Neural-network predictions (not calculations)

At the ML-r2SCAN level, crystalline NiOs on amorphous HfO2 with 4.5 O/nm² between them (remark: a learned potential made the glass) shows a work of adhesion W$_{ad}$ for rigid separation of 2.1 J m-2. At the ML-r2SCAN+rVV10 with HSE06 band edges level, Tl(0001) on an YOF(0001) substrate shows a Schottky barrier Φ$_{n}$ of 2.4 eV. At the ML-r2SCAN level, amorphous Fe51B38Ba11 (remark: a learned potential made the glass; the modulus is about 15% above a fully relaxed glass's) shows an elastic modulus of 103 GPa. According to ML-r2SCAN, the (101) monoclinic Zn$_{3}$Ir$_{4}$ surface in #12 has a workfunction of 5.0 eV. According to ML-r2SCAN, tetragonal Ta$_{2}$ZnIn in #139 has a formation enthalpy of 0.1 eV atom⁻¹. According to ML-r2SCAN, hexagonal Ge$_{3}$WN$_{6}$ in #187 (at 300 K) has a phonon thermal conductivity of the isotopically pure crystal of 73 W/m·K. According to ML-r2SCAN+rVV10, orthorhombic KYBeSe$_{3}$ in #63 has an estimated energy gap of 2.5 eV. At the ML-r2SCAN+rVV10 level, a film of AgBr(110) on HfS$_{2}$(0001) (remark: this method failed a lab check) shows a work of separation of 0.3 J m-2. According to ML-r2SCAN, Y as a dilute alloying solute in niobium metal has an impurity solution energy relative to its pure element of 1.5 eV. At the ML-r2SCAN level, the LaW–a-ZrO$_{2}$ interface (remark: a learned potential made the glass) shows a work of adhesion W$_{ad}$ for rigid separation of 3.3 J m-2. According to ML-r2SCAN+rVV10, a film of TaSb$_{2}$(10$\bar{1}$) on CuGaS$_{2}$(101) (remark: this method failed a lab check) has a work of separation of 0.6 J m-2. According to ML-r2SCAN+rVV10, a film of ThSe$_{2}$(001) on ScN(100) (remark: this method failed a lab check) has a work of separation of 0.9 J m-2. At the ML-r2SCAN level, the crystalline Ta$_{3}$WC$_{4}$–a-Al$_{2}$O$_{3}$ interface, with 4.5 interfacial O atoms per nm² (remark: a learned potential made the glass) shows a work of adhesion W$_{ad}$ for rigid separation of 3.2 J m-2. At the ML-r2SCAN+rVV10 with HSE06 band edges level, CoAsS(010)/PtS$_{2}$(0001) shows an E$_{v}$(CoAsS) - E$_{v}$(PtS$_{2}$) of -0.4 eV. At the ML-r2SCAN level, amorphous Ta$_{12.9}$La$_{8.7}$Ti$_{8.1}$Nb$_{2.6}$O$_{67.8}$ (remark: a learned potential made the glass) shows a static dielectric constant ε$_{0}$ of 23. According to ML-HSE06, orthorhombic Al(TeO$_{4}$)F in #26 has an estimated energy gap of 3.6 eV. According to ML-r2SCAN, hexagonal YIr$_{3}$H$_{2}$ in #191 has a bulk modulus B of 221 GPa. At the ML-r2SCAN level, YIn3 on Ge(111) shows an interface energy per unit area of 0.4 J m-2. According to ML-r2SCAN with HSE06 band edges, Cl on O's site in NaErO2 in C2/c (in the growth that favours it most) (remark: further charges may be stable) has a defect formation energy at mid-gap of 1.2 eV. At the ML-r2SCAN+rVV10 level, tetragonal Cr$_{2}$Ge$_{2}$SbTe in #129 shows a shear modulus of 44 GPa. At the ML-r2SCAN level, monoclinic MnCrVO$_{6}$ in #4 (remark: without LO-TO splitting) shows a highest phonon wavenumber at q = 0 (without LO–TO splitting) of 814 cm⁻¹. At the ML-r2SCAN level, NaMgSi2N2 in R-3m shows a bulk modulus B of 100 GPa. According to ML-r2SCAN+rVV10, Ba5Ca3Te8 in R-3m (remark: without LO-TO splitting) has a highest phonon wavenumber at q = 0 (without LO–TO splitting) of 171 cm⁻¹. At the ML-r2SCAN+rVV10 level, tetragonal BaRhAs$_{2}$ in #142 shows a formation enthalpy of -0.9 eV atom⁻¹. At the ML-r2SCAN level, trigonal Cu$_{6}$P$_{4}$Ru$_{3}$O$_{18}$ in #143 shows a shear modulus of 42 GPa. According to ML-r2SCAN, the (010) orthorhombic Ti$_{3}$AsC surface in #63 has a workfunction of 4.6 eV. According to an ML model of a learned potential, amorphous Si64B31Ta5 oxide has a mass density (ρ) of 2.5 g/cm³. At the ML-r2SCAN level, SnCo2Ga3 in Cmcm shows an ω$_{p}$ of 3.2 eV. At the ML-r2SCAN level, Mn2CoRu in F-43m shows an ω$_{p}$ of 3.8 eV. According to ML-HSE06 on a learned potential's paths, magnesium diffusing interstitially in rhombohedral In$_{2}$MgSiO$_{6}$ in #148 (ion charge: 2, path: the easiest) has an E$_{m}$ of 1.6 eV. According to ML-r2SCAN, trigonal Cs$_{2}$PtC$_{2}$ in #164 has a bulk modulus B of 36 GPa. According to ML-r2SCAN, tetragonal Mg$_{2}$Sc$_{2}$Ge$_{2}$Se in #139 has a bulk modulus B of 68 GPa.